YF₃(010) (β-YF3 structure) covered by Mo(110); ML-r2SCAN+rVV10 with HSE06 band edges; electron barrier 3.44 eV
Zr-terminated CaZrO₃(010) (orthorhombic perovskite structure) covered by Nb(110); ML-r2SCAN+rVV10 with HSE06 band edges; electron barrier 1.60 eV
YTaO₄(1̄11) (M′-fergusonite structure) covered by Pt(111); ML-r2SCAN+rVV10 with HSE06 band edges; electron barrier 2.65 eV
Hf(0001) on Sr2TiO4(001) (K2NiF4 structure); ML-r2SCAN+rVV10 with HSE06 band edges; electron barrier -0.28 eV
Mg₂SiO₄(100) (olivine structure) covered by Cr(110); ML-r2SCAN+rVV10 with HSE06 band edges; electron barrier 2.74 eV
ZnWO₄(010) (wolframite structure) covered by Rh(001); ML-r2SCAN+rVV10 with HSE06 band edges; electron barrier 0.82 eV
BaO-terminated BaZrO₃(001) (cubic perovskite structure) covered by Pt(111); ML-r2SCAN+rVV10 with HSE06 band edges; electron barrier 2.58 eV
ZrO₂(100) (polar orthorhombic hafnia structure) covered by Fe(110); ML-r2SCAN+rVV10 with HSE06 band edges; electron barrier 1.44 eV
Cu(111) on ThO2(110) (fluorite structure); ML-r2SCAN+rVV10 with HSE06 band edges; electron barrier 3.35 eV
YTaO₄(1̄11) (M′-fergusonite structure) covered by Fe(110); ML-r2SCAN+rVV10 with HSE06 band edges; electron barrier 1.67 eV
LiTaO₃(112̄0) (lithium niobate structure) covered by AgMg(110); ML-r2SCAN+rVV10 with HSE06 band edges; electron barrier 0.80 eV
BaWO₄(101) (scheelite structure) covered by Tl(0001); ML-r2SCAN+rVV10 with HSE06 band edges; electron barrier 2.37 eV
Pt(001) on CeO2(111) (fluorite structure); ML-r2SCAN+rVV10 with HSE06 band edges; electron barrier 0.96 eV
CaMoO₄(112) (scheelite structure) covered by Sb(0001); ML-r2SCAN+rVV10 with HSE06 band edges; electron barrier 0.79 eV
Pb(111) on NaTaO3(001) (orthorhombic perovskite structure); ML-r2SCAN+rVV10 with HSE06 band edges; electron barrier 0.13 eV
LiNbO₃(112̄0) (lithium niobate structure) covered by Cr(110); ML-r2SCAN+rVV10 with HSE06 band edges; electron barrier 0.71 eV